an ML model of a dielectric-dependent hybrid + SOC gives the PbZr<sub>0.25</sub>Ti<sub>0.75</sub>O<sub>3</sub>/silver tantalate heterojunction on a (001) Sr<sub>0.5</sub>Pb<sub>0.5</sub>SnO<sub>3</sub> substrate (remark: this method failed a lab check) a valence band offset E<sub>v</sub>(PbZr<sub>0.25</sub>Ti<sub>0.75</sub>O<sub>3</sub>) − E<sub>v</sub>(AgTaO<sub>3</sub>) of 0.37 eV.

an ML model of a dielectric-dependent hybrid + SOC gives YScO3/LaInO3 on BiSc0.75In0.25O3(001) (remark: this method failed a lab check) a valence band offset E<sub>v</sub>(YScO<sub>3</sub>) − E<sub>v</sub>(LaInO<sub>3</sub>) of -0.11 eV.

an ML model of a dielectric-dependent hybrid + SOC gives the potassium tantalate/NaTa<sub>0.5</sub>Nb<sub>0.5</sub>O<sub>3</sub> heterojunction on a (001) LaAl<sub>0.75</sub>Sc<sub>0.25</sub>O<sub>3</sub> substrate (remark: this method failed a lab check) a valence band offset E<sub>v</sub>(KTaO<sub>3</sub>) − E<sub>v</sub>(NaTa<sub>0.5</sub>Nb<sub>0.5</sub>O<sub>3</sub>) of 0.01 eV.

an ML model of a dielectric-dependent hybrid + SOC predicts that the PbSn<sub>0.75</sub>Ti<sub>0.25</sub>O<sub>3</sub>/YIn<sub>0.75</sub>Lu<sub>0.25</sub>O<sub>3</sub> heterojunction on a (001) SrZr<sub>0.75</sub>Ge<sub>0.25</sub>O<sub>3</sub> substrate (remark: this method failed a lab check) has a valence band offset E<sub>v</sub>(PbSn<sub>0.75</sub>Ti<sub>0.25</sub>O<sub>3</sub>) − E<sub>v</sub>(YIn<sub>0.75</sub>Lu<sub>0.25</sub>O<sub>3</sub>) of 0.42 eV.

an ML model of a dielectric-dependent hybrid + SOC gives the Pb$_{0.5}$Ba$_{0.5}$TiO$_3$/BiLu$_{0.5}$Al$_{0.5}$O$_3$ interface, strained to Sr$_{0.5}$Ca$_{0.5}$TiO$_3$ (001) (remark: this method failed a lab check) a valence band offset E<sub>v</sub>(Ba<sub>0.5</sub>Pb<sub>0.5</sub>TiO<sub>3</sub>) − E<sub>v</sub>(BiAl<sub>0.5</sub>Lu<sub>0.5</sub>O<sub>3</sub>) of 0.31 eV.

an ML model of a dielectric-dependent hybrid + SOC predicts that LaScO3/PbZrO3 on La0.5Bi0.5InO3(001) (remark: this method failed a lab check) has a valence band offset E<sub>v</sub>(LaScO<sub>3</sub>) − E<sub>v</sub>(PbZrO<sub>3</sub>) of -0.77 eV.

an ML model of a dielectric-dependent hybrid + SOC gives β-Al1.5In0.5O3/β-AlIn0.5Ga0.5O3 on β-Al0.75In0.5Ga0.75O3(001) (remark: this method failed a lab check) a valence band offset E<sub>v</sub>(β-Al<sub>1.5</sub>In<sub>0.5</sub>O<sub>3</sub>) − E<sub>v</sub>(β-AlIn<sub>0.5</sub>Ga<sub>0.5</sub>O<sub>3</sub>) of -0.25 eV.

an ML model of a dielectric-dependent hybrid + SOC gives the Na<sub>0.5</sub>Ag<sub>0.5</sub>TaO<sub>3</sub>/K<sub>0.5</sub>Na<sub>0.5</sub>SbO<sub>3</sub> heterojunction on a (001) NdScO<sub>3</sub> substrate (remark: this method failed a lab check) a valence band offset E<sub>v</sub>(Na<sub>0.5</sub>Ag<sub>0.5</sub>TaO<sub>3</sub>) − E<sub>v</sub>(K<sub>0.5</sub>Na<sub>0.5</sub>SbO<sub>3</sub>) of 0.79 eV.

an ML model of a dielectric-dependent hybrid + SOC predicts that the K<sub>0.5</sub>Na<sub>0.5</sub>TaO<sub>3</sub>/KTa<sub>0.75</sub>Nb<sub>0.25</sub>O<sub>3</sub> heterojunction on a (001) SrTiO<sub>3</sub> substrate (remark: this method failed a lab check) has a valence band offset E<sub>v</sub>(K<sub>0.5</sub>Na<sub>0.5</sub>TaO<sub>3</sub>) − E<sub>v</sub>(KTa<sub>0.75</sub>Nb<sub>0.25</sub>O<sub>3</sub>) of -0.05 eV.

an ML model of a dielectric-dependent hybrid + SOC predicts that the Sr<sub>0.5</sub>Ca<sub>0.5</sub>TiO<sub>3</sub>/calcium zirconate heterojunction on a (001) NdScO<sub>3</sub> substrate (remark: this method failed a lab check) has a valence band offset E<sub>v</sub>(Sr<sub>0.5</sub>Ca<sub>0.5</sub>TiO<sub>3</sub>) − E<sub>v</sub>(CaZrO<sub>3</sub>) of 0.79 eV.

an ML model of a dielectric-dependent hybrid + SOC gives the barium titanate/Sr<sub>0.5</sub>Pb<sub>0.5</sub>Zr<sub>0.75</sub>Ti<sub>0.25</sub>O<sub>3</sub> heterojunction on a (001) NdScO<sub>3</sub> substrate (remark: this method failed a lab check) a valence band offset E<sub>v</sub>(BaTiO<sub>3</sub>) − E<sub>v</sub>(Sr<sub>0.5</sub>Pb<sub>0.5</sub>Zr<sub>0.75</sub>Ti<sub>0.25</sub>O<sub>3</sub>) of -0.63 eV.

an ML model of a dielectric-dependent hybrid + SOC predicts that β-Al1.25Ga0.75O3/β-Ga2O3 on β-Ga2O3(−201) (remark: this method failed a lab check) has a valence band offset E<sub>v</sub>(β-Al<sub>1.25</sub>Ga<sub>0.75</sub>O<sub>3</sub>) − E<sub>v</sub>(β-Ga<sub>2</sub>O<sub>3</sub>) of -0.26 eV.

an ML model of a dielectric-dependent hybrid + SOC gives the potassium tantalate/Ba<sub>0.5</sub>Pb<sub>0.5</sub>Zr<sub>0.5</sub>Ge<sub>0.5</sub>O<sub>3</sub> heterojunction on a (001) SrTiO<sub>3</sub> substrate (remark: this method failed a lab check) a valence band offset E<sub>v</sub>(KTaO<sub>3</sub>) − E<sub>v</sub>(Ba<sub>0.5</sub>Pb<sub>0.5</sub>Zr<sub>0.5</sub>Ge<sub>0.5</sub>O<sub>3</sub>) of -0.90 eV.

an ML model of a dielectric-dependent hybrid + SOC predicts that the lanthanum indate/La<sub>0.5</sub>Bi<sub>0.5</sub>ScO<sub>3</sub> heterojunction on a (001) GdScO<sub>3</sub> substrate (remark: this method failed a lab check) has a valence band offset E<sub>v</sub>(LaInO<sub>3</sub>) − E<sub>v</sub>(La<sub>0.5</sub>Bi<sub>0.5</sub>ScO<sub>3</sub>) of -0.54 eV.

an ML model of a dielectric-dependent hybrid + SOC predicts that Y0.5Bi0.5InO3/Ba0.5Sr0.5TiO3 on LaScO3(001) (remark: this method failed a lab check) has a valence band offset E<sub>v</sub>(Y<sub>0.5</sub>Bi<sub>0.5</sub>InO<sub>3</sub>) − E<sub>v</sub>(Ba<sub>0.5</sub>Sr<sub>0.5</sub>TiO<sub>3</sub>) of 0.41 eV.

an ML model of a dielectric-dependent hybrid + SOC predicts that the sodium niobate/Ba<sub>0.5</sub>Ca<sub>0.5</sub>Zr<sub>0.25</sub>Hf<sub>0.75</sub>O<sub>3</sub> heterojunction on a (001) LaInO<sub>3</sub> substrate (remark: this method failed a lab check) has a valence band offset E<sub>v</sub>(NaNbO<sub>3</sub>) − E<sub>v</sub>(Ba<sub>0.5</sub>Ca<sub>0.5</sub>Zr<sub>0.25</sub>Hf<sub>0.75</sub>O<sub>3</sub>) of 0.71 eV.

an ML model of a dielectric-dependent hybrid + SOC gives the SrZr<sub>0.25</sub>Hf<sub>0.75</sub>O<sub>3</sub>/potassium tantalate heterojunction on a (001) SrHf<sub>0.5</sub>Sn<sub>0.5</sub>O<sub>3</sub> substrate (remark: this method failed a lab check) a valence band offset E<sub>v</sub>(SrZr<sub>0.25</sub>Hf<sub>0.75</sub>O<sub>3</sub>) − E<sub>v</sub>(KTaO<sub>3</sub>) of -0.49 eV.

an ML model of a dielectric-dependent hybrid + SOC gives the β-Al<sub>1.25</sub>Ga<sub>0.75</sub>O<sub>3</sub>/β-Ga<sub>2</sub>O<sub>3</sub> heterojunction on a (001) β-AlGaO<sub>3</sub> substrate (remark: this method failed a lab check) a valence band offset E<sub>v</sub>(β-Al<sub>1.25</sub>Ga<sub>0.75</sub>O<sub>3</sub>) − E<sub>v</sub>(β-Ga<sub>2</sub>O<sub>3</sub>) of -0.20 eV.

an ML model of a dielectric-dependent hybrid + SOC predicts that Sr0.5Ca0.5ZrO3/KNbO3 on Ba0.5Pb0.5Zr0.5Sn0.5O3(001) (remark: this method failed a lab check) has a valence band offset E<sub>v</sub>(Sr<sub>0.5</sub>Ca<sub>0.5</sub>ZrO<sub>3</sub>) − E<sub>v</sub>(KNbO<sub>3</sub>) of -0.75 eV.

an ML model of a dielectric-dependent hybrid + SOC gives Ba0.5Sr0.5TiO3/LaScO3 on SrTiO3(001) (remark: this method failed a lab check) a valence band offset E<sub>v</sub>(Ba<sub>0.5</sub>Sr<sub>0.5</sub>TiO<sub>3</sub>) − E<sub>v</sub>(LaScO<sub>3</sub>) of 0.24 eV.

an ML model of a dielectric-dependent hybrid + SOC gives the SrHf<sub>0.25</sub>Ti<sub>0.75</sub>O<sub>3</sub>/K<sub>0.5</sub>Na<sub>0.5</sub>Nb<sub>0.5</sub>Sb<sub>0.5</sub>O<sub>3</sub> heterojunction on a (001) NaNbO<sub>3</sub> substrate (remark: this method failed a lab check) a valence band offset E<sub>v</sub>(SrHf<sub>0.25</sub>Ti<sub>0.75</sub>O<sub>3</sub>) − E<sub>v</sub>(K<sub>0.5</sub>Na<sub>0.5</sub>Nb<sub>0.5</sub>Sb<sub>0.5</sub>O<sub>3</sub>) of 0.61 eV.

an ML model of a dielectric-dependent hybrid + SOC predicts that the β-Al<sub>0.75</sub>Ga<sub>1.25</sub>O<sub>3</sub>/β-Al<sub>1.25</sub>Ga<sub>0.75</sub>O<sub>3</sub> heterojunction on a (010) β-Al<sub>0.25</sub>Ga<sub>1.75</sub>O<sub>3</sub> substrate (remark: this method failed a lab check) has a valence band offset E<sub>v</sub>(β-Al<sub>0.75</sub>Ga<sub>1.25</sub>O<sub>3</sub>) − E<sub>v</sub>(β-Al<sub>1.25</sub>Ga<sub>0.75</sub>O<sub>3</sub>) of 0.09 eV.

an ML model of a dielectric-dependent hybrid + SOC gives the lanthanum scandate/Ca<sub>0.5</sub>Pb<sub>0.5</sub>Sn<sub>0.5</sub>Ti<sub>0.5</sub>O<sub>3</sub> heterojunction on a (001) La<sub>0.5</sub>Bi<sub>0.5</sub>ScO<sub>3</sub> substrate (remark: this method failed a lab check) a valence band offset E<sub>v</sub>(LaScO<sub>3</sub>) − E<sub>v</sub>(Ca<sub>0.5</sub>Pb<sub>0.5</sub>Sn<sub>0.5</sub>Ti<sub>0.5</sub>O<sub>3</sub>) of -1.01 eV.

an ML model of a dielectric-dependent hybrid + SOC predicts that the β-Al<sub>1.5</sub>In<sub>0.25</sub>Ga<sub>0.25</sub>O<sub>3</sub>/β-Al<sub>0.75</sub>In<sub>0.25</sub>GaO<sub>3</sub> heterojunction on a (−201) β-Ga<sub>2</sub>O<sub>3</sub> substrate (remark: this method failed a lab check) has a valence band offset E<sub>v</sub>(β-Al<sub>1.5</sub>In<sub>0.25</sub>Ga<sub>0.25</sub>O<sub>3</sub>) − E<sub>v</sub>(β-Al<sub>0.75</sub>In<sub>0.25</sub>GaO<sub>3</sub>) of -0.24 eV.

an ML model of a dielectric-dependent hybrid + SOC predicts that the β-Al<sub>0.75</sub>Ga<sub>1.25</sub>O<sub>3</sub>/β-Al<sub>1.5</sub>In<sub>0.5</sub>O<sub>3</sub> heterojunction on a (−201) β-Al<sub>0.25</sub>Ga<sub>1.75</sub>O<sub>3</sub> substrate (remark: this method failed a lab check) has a valence band offset E<sub>v</sub>(β-Al<sub>0.75</sub>Ga<sub>1.25</sub>O<sub>3</sub>) − E<sub>v</sub>(β-Al<sub>1.5</sub>In<sub>0.5</sub>O<sub>3</sub>) of -0.08 eV.

an ML model of a dielectric-dependent hybrid + SOC predicts that the β-AlIn<sub>0.25</sub>Ga<sub>0.75</sub>O<sub>3</sub>/β-Ga<sub>2</sub>O<sub>3</sub> heterojunction on a (−201) β-AlGaO<sub>3</sub> substrate (remark: this method failed a lab check) has a valence band offset E<sub>v</sub>(β-AlIn<sub>0.25</sub>Ga<sub>0.75</sub>O<sub>3</sub>) − E<sub>v</sub>(β-Ga<sub>2</sub>O<sub>3</sub>) of -0.01 eV.

an ML model of a dielectric-dependent hybrid + SOC predicts that β-In0.5Ga1.5O3/β-Al1.5Ga0.5O3 on β-Al0.25Ga1.75O3(−201) (remark: this method failed a lab check) has a valence band offset E<sub>v</sub>(β-In<sub>0.5</sub>Ga<sub>1.5</sub>O<sub>3</sub>) − E<sub>v</sub>(β-Al<sub>1.5</sub>Ga<sub>0.5</sub>O<sub>3</sub>) of 0.70 eV.

an ML model of a dielectric-dependent hybrid + SOC gives the strontium stannate/silver tantalate heterojunction on a (001) KTaO<sub>3</sub> substrate (remark: this method failed a lab check) a valence band offset E<sub>v</sub>(SrSnO<sub>3</sub>) − E<sub>v</sub>(AgTaO<sub>3</sub>) of -1.18 eV.

an ML model of a dielectric-dependent hybrid + SOC predicts that the β-AlIn<sub>0.25</sub>Ga<sub>0.75</sub>O<sub>3</sub>/β-AlGaO<sub>3</sub> heterojunction on a (−201) β-Al<sub>0.5</sub>Ga<sub>1.5</sub>O<sub>3</sub> substrate (remark: this method failed a lab check) has a valence band offset E<sub>v</sub>(β-AlIn<sub>0.25</sub>Ga<sub>0.75</sub>O<sub>3</sub>) − E<sub>v</sub>(β-AlGaO<sub>3</sub>) of 0.20 eV.

an ML model of a dielectric-dependent hybrid + SOC predicts that the β-AlIn<sub>0.25</sub>Ga<sub>0.75</sub>O<sub>3</sub>/β-Al<sub>0.5</sub>In<sub>0.25</sub>Ga<sub>1.25</sub>O<sub>3</sub> heterojunction on a (−201) β-Al<sub>0.25</sub>In<sub>0.25</sub>Ga<sub>1.5</sub>O<sub>3</sub> substrate (remark: this method failed a lab check) has a valence band offset E<sub>v</sub>(β-AlIn<sub>0.25</sub>Ga<sub>0.75</sub>O<sub>3</sub>) − E<sub>v</sub>(β-Al<sub>0.5</sub>In<sub>0.25</sub>Ga<sub>1.25</sub>O<sub>3</sub>) of -0.20 eV.

an ML model of a dielectric-dependent hybrid + SOC predicts that the strontium zirconate/SrZr<sub>0.25</sub>Sn<sub>0.75</sub>O<sub>3</sub> heterojunction on a (001) LaScO<sub>3</sub> substrate (remark: this method failed a lab check) has a valence band offset E<sub>v</sub>(SrZrO<sub>3</sub>) − E<sub>v</sub>(SrZr<sub>0.25</sub>Sn<sub>0.75</sub>O<sub>3</sub>) of 0.09 eV.

an ML model of a dielectric-dependent hybrid + SOC predicts that the β-Al<sub>1.5</sub>Ga<sub>0.5</sub>O<sub>3</sub>/β-Al<sub>0.75</sub>Ga<sub>1.25</sub>O<sub>3</sub> heterojunction on a (010) β-AlIn<sub>0.25</sub>Ga<sub>0.75</sub>O<sub>3</sub> substrate (remark: this method failed a lab check) has a valence band offset E<sub>v</sub>(β-Al<sub>1.5</sub>Ga<sub>0.5</sub>O<sub>3</sub>) − E<sub>v</sub>(β-Al<sub>0.75</sub>Ga<sub>1.25</sub>O<sub>3</sub>) of -0.16 eV.